At the ML-r²SCAN level, Mn2PrGe2 (I4/mmm, No. 139) (remark: 4f moments left out) shows a log-log slope of magnetic moment versus volume of 0.6. At the ML-r2SCAN+U level, Mn4Cu3MgO12 (Im-3, No. 204) shows a log-log slope of magnetic moment versus volume of 0.6. According to ML-r²SCAN, OsGa2NbCa4O12 (I-4c2, No. 120) has a log-log slope of magnetic moment versus volume of 0.2. At the ML-r²SCAN level, InOsO4 (P21/c) shows a log-log slope of magnetic moment versus volume of 0.4. At the ML-r2SCAN+U level, NiV2O10P2 (Fdd2, No. 43) shows a log-log slope of magnetic moment versus volume of 0.1. According to ML-r²SCAN, Ga2FeNiBa (I-4m2, No. 119) has a log-log slope of magnetic moment versus volume of 0.5. At the ML-r²SCAN level, Fe18Ga5Zn3Mn2 (I-4m2, No. 119) shows a log-log slope of magnetic moment versus volume of 0.7. According to ML-r2SCAN+U, Sr3FeOs2S9 (P63/mmc) has a log-log slope of magnetic moment versus volume of 0.4. According to ML-r2SCAN+U, Co3MnO4 (Pmn21) has a log-log slope of magnetic moment versus volume of 0.2. According to ML-r²SCAN, V4Fe4BiRu4C3 (P63/mmc) has a log-log slope of magnetic moment versus volume of 1.6. At the ML-r²SCAN level, AuZn2MnN (P4/mmm, No. 123) shows a log-log slope of magnetic moment versus volume of 0.6. At the ML-r²SCAN level, Co7ZrMg4N4 (Pban, No. 50) shows a log-log slope of magnetic moment versus volume of 1.4.